{"compound": "V3Bi on amorphous Al2O3", "method": "ML-r²SCAN", "remark": "a learned potential made the glass; this method failed a lab check", "WF_eff [eV]": 4.2}
{"compound": "crystalline CdW on amorphous Al2O3", "method": "ML-r²SCAN", "remark": "a learned potential made the glass; this method failed a lab check", "WF_eff [eV]": 4.0}